1. BiCdO₂I in P2₁/m: ML-r²SCAN+rVV10 shear modulus μ 19.0 GPa
2. NaLa₃Al₂Pb₄Se₁₀ in P1̄: ML-r²SCAN shear modulus μ 17.8 GPa
3. Ni₁₆RbIn₇O₃₂ in C2: ML-r²SCAN+U shear modulus μ 65 GPa
4. BaLaGaO₄ in Cmcm: ML-r²SCAN shear modulus μ 65 GPa
5. YSc₂MgAu₄ in R3̄m: ML-r²SCAN shear modulus μ 29.4 GPa
6. Ag₂IrGa in P4mm: ML-r²SCAN shear modulus μ 46.8 GPa
7. Zr3AuS in Cmcm: ML-r²SCAN+rVV10 shear modulus μ 50 GPa
8. GdSnTaO6 in P21/c: ML-r²SCAN shear modulus μ 75 GPa